Estimated by a model fitted to DFT

At the ML-estimated hybrid DFT (HSE06) level, Lu on Hf's site next to Si on O's site in monoclinic HfO2 (space group P21/c) (remark: shallow levels aren't counted) shows a (−2/−1) defect level above the top of the valence band of 3.66 eV.